{"formula": "glassy Si–W–O–N (16 at.% Si, 14.8 at.% W, 54.6 at.% O and 14.5 at.% N)", "xc": "ML-r2SCAN+rVV10", "remark": "a learned potential made the glass", "density [g/cm³]": 4.82}
{"formula": "amorphous Sn38Si32Ir16Zn14 oxide", "xc": "ML-r2SCAN+rVV10", "remark": "a learned potential made the glass", "density [g/cm³]": 5.27}
{"formula": "amorphous Co58B26P16", "xc": "ML-DFT (r2SCAN)", "remark": "a learned potential made the glass", "density [g/cm³]": 7.35}
{"formula": "amorphous Y70Al18Hf12 oxide", "xc": "ML-r2SCAN+rVV10", "remark": "a learned potential made the glass", "density [g/cm³]": 5.43}
{"formula": "amorphous Mo56Si17Al27", "xc": "ML-DFT (r2SCAN)", "remark": "a learned potential made the glass", "density [g/cm³]": 7.23}
{"formula": "glassy Sn25.8In7.3Ga1.7O65.2", "xc": "ML-r2SCAN+rVV10", "remark": "a learned potential made the glass", "density [g/cm³]": 6.61}
{"formula": "non-crystalline CoZrNbTa (atomic ratio Co:Zr:Nb:Ta = 38:33:15:14)", "xc": "ML-DFT (r2SCAN)", "remark": "a learned potential made the glass", "density [g/cm³]": 9.09}
{"formula": "amorphous La67Zr33 oxide", "xc": "ML-r2SCAN+rVV10", "remark": "a learned potential made the glass", "density [g/cm³]": 6.00}
{"formula": "amorphous Si69Ba16Al15 oxynitride with 63% N", "xc": "ML-r2SCAN+rVV10", "remark": "a learned potential made the glass", "density [g/cm³]": 3.46}
{"formula": "glassy Hf–Al–Si–O–N (16.3 at.% Hf, 12.9 at.% Al, 8.7 at.% Si, 47.8 at.% O and 14.3 at.% N)", "xc": "ML-r2SCAN+rVV10", "remark": "a learned potential made the glass", "density [g/cm³]": 6.22}
{"formula": "amorphous Fe61Al27B8Si4", "xc": "ML-DFT (r2SCAN)", "remark": "a learned potential made the glass", "density [g/cm³]": 5.97}
{"formula": "glassy Si–Ba–Y–B–O–N (21.6 at.% Si, 12.9 at.% Ba, 4.2 at.% Y, 2.9 at.% B, 42.1 at.% O and 16.4 at.% N)", "xc": "ML-r2SCAN+rVV10", "remark": "a learned potential made the glass", "density [g/cm³]": 4.01}
{"formula": "glassy GeSiSe (atomic ratio Ge:Si:Se = 32:21:47)", "xc": "ML-r2SCAN+rVV10", "remark": "a learned potential made the glass", "density [g/cm³]": 4.10}
{"formula": "non-crystalline CoFeHf (atomic ratio Co:Fe:Hf = 83:11:6)", "xc": "ML-DFT (r2SCAN)", "remark": "a learned potential made the glass", "density [g/cm³]": 9.39}
{"formula": "glassy P–Y–O–N (24.8 at.% P, 14.6 at.% Y, 13.9 at.% O and 46.7 at.% N)", "xc": "ML-r2SCAN+rVV10", "remark": "a learned potential made the glass", "density [g/cm³]": 3.98}
{"formula": "glassy P–Si–Sc–O–N (23.1 at.% P, 7.8 at.% Si, 4.6 at.% Sc, 32.2 at.% O and 32.2 at.% N)", "xc": "ML-r2SCAN+rVV10", "remark": "a learned potential made the glass", "density [g/cm³]": 2.95}